crystal	symmetry	system	functional	remark	result
VRe₂Te₂ bilayer	-	-	ML-r2SCAN+rVV10	this method failed a lab check	ideal work of separation 0.377 J m-2
calcium dihydrogen pyrophosphate(112) surface	No. 15	-	ML-r2SCAN+rVV10	-	VBM depth below vacuum 7.80 eV
Sr2In5Ag3As5O25	P-1	-	ML-r2SCAN	-	static k value 13.0
PbZr₀.₂₅Hf₀.₇₅O₃/PbTiO₃ interface, (001) orientation, at the in-plane lattice constant of LaGaO₃	-	-	an ML model of a dielectric-dependent hybrid with spin–orbit coupling	this method failed a lab check	conduction band offset (PbTiO₃ relative to PbZr₀.₂₅Hf₀.₇₅O₃) -0.52 eV
LiY₂CuSe₄	No. 10	-	ML-r2SCAN	-	bulk modulus B0 54 GPa
GeSi38BC39As	P1	-	ML-r2SCAN	-	shear modulus of elasticity 201 GPa
NaLi₅O₃	No. 164	-	ML-r2SCANh	-	static k value 8.5
PbSn₀.₅Ti₀.₅O₃/KTaO₃ interface, (001) orientation, at the in-plane lattice constant of SrZrO₃	-	-	an ML model of a dielectric-dependent hybrid with spin–orbit coupling	this method failed a lab check	conduction band offset (KTaO₃ relative to PbSn₀.₅Ti₀.₅O₃) -0.14 eV
CaRhGe	P213	(201) surface	ML-r2SCAN	-	work function φ 3.66 eV
glassy TeSrON (30.1 at.% Te, 7.1 at.% Sr, 54 at.% O and 8.8 at.% N)	-	-	ML-r2SCAN	a learned potential made the glass	formation energy per atom (ΔEf) -1.56 eV per atom
(NH₄)₂S₄O₁₃	No. 33	-	ML-r2SCAN+rVV10	-	mh* 22.0 m_e
glassy zirconium silicon germanium magnesium oxide (Si/(Zr+Si+Ge+Mg) = 0.36, Ge/(Zr+Si+Ge+Mg) = 0.16, Mg/(Zr+Si+Ge+Mg) = 0.11)	-	-	ML-r2SCAN+rVV10	a learned potential made the glass	elastic modulus (E) 91 GPa
BaY₁₂Sc₂Al₇(113) surface	No. 115	-	ML-r2SCAN	-	work function φ 3.20 eV
La₂Y₂Sc₈Te₉Se₉	No. 1	-	ML-TASK	-	predicted energy band gap 1.53 eV
Ti₃Pd electrode on a-HfO₂	-	-	ML-r2SCAN	a learned potential made the glass; this method failed a lab check	metal gate effective work function 3.60 eV
Mg2ZnSe2S	Cmc21	P on Se's site	ML-r2SCAN with HSE06 band edges	further charges may be stable	(0/-1) acceptor level above the valence band 1.37 eV